Properties predicted by machine learning for materials that may not exist

Task: estimate the ML-r2SCAN meta-GGA result for Rh₄₀Be₁₉Si₂₁ (rhodium beryllium silicide) (I4/m).
Answer: universal anisotropy factor AU 0.149

Q: What does ML-r2SCAN+rVV10 give for Ca2In2O5 (P-3m1)?
A: The phonon free energy at 50 K is 56.8 meV atom⁻¹.

Q: What does ML-HSE06 hybrid DFT give for BaAg₂ZrF₈ (barium silver zirconium fluoride) (I4̄)?
A: The below-gap reflectance is 0.0509.

Task: estimate the ML-r2SCAN+rVV10 result for Cu2MgGeTe4 (I-4) (at 300 K).
Answer: c-axis lattice thermal conductivity 6.1 W/m-K

Q: What does ML-r2SCAN+U give for MnBO3 (C2/c) (at 300 K)?
A: The thermal diffusivity due to phonons is 5.1 mm²/s.

Q: What does ML-r2SCAN meta-GGA give for Al₂PdO₅ (aluminum palladium oxide) (Pbam)?
A: The elastic modulus is 258 GPa.

Q: What does ML-r2SCAN+rVV10 give for CaZn₅Sb₄ (calcium zinc antimonide) (P3̄m1)?
A: The highest lattice vibrational frequency is 222 1/cm.

Task: estimate the ML-r2SCAN+rVV10 result for RaSr₃Cl₈ (radium strontium chloride) (I4/mmm).
Answer: ΔEf with SOC -2.89 eV per atom